Machine-learning estimates, not calculations

Task: estimate the ML-estimated r²SCAN+rVV10 result for a TaN(10-10) (P-62m)/hexagonal WC(11-20) stack.
Answer: work of separation 7.6 J/m2

Task: estimate the ML-estimated r²SCAN+rVV10 result for a bcc Cr(100)/orthorhombic LaInO3(110) stack (remark: this method failed a lab check: work of separation).
Answer: work of separation 2 J/m2

Q: What does ML-estimated r²SCAN+rVV10 give for R-3c ScBO3(10-14) on Cmcm Al2TiO5(010)?
A: The work of separation is 1.1 J/m2.

Task: estimate the ML-estimated r²SCAN+rVV10 result for an orthorhombic SrCaSn(001)/rhombohedral CaCO3(0001) stack.
Answer: work of separation 1.2 J/m2

Q: What does ML-estimated r²SCAN+rVV10 give for P-6m2 TaN(10-11) on P63/mmc Pt2B(0001)?
A: The work of separation is 4.6 J/m2.

Q: What does ML-estimated r²SCAN+rVV10 give for a cubic TiW(100) [bcc (100)]/orthorhombic CaTi2O4(001) stack?
A: The work of separation is 2.6 J/m2.

Task: estimate the ML-estimated r²SCAN+rVV10 result for a bcc Li(110)/fcc Au(111) stack.
Answer: work of separation 2.4 J/m2

Task: estimate the ML-estimated r²SCAN+rVV10 result for Fm-3m Pt(111) on I41/amd TbVO4(100) (remark: this method failed a lab check: work of separation).
Answer: work of separation 0.9 J/m2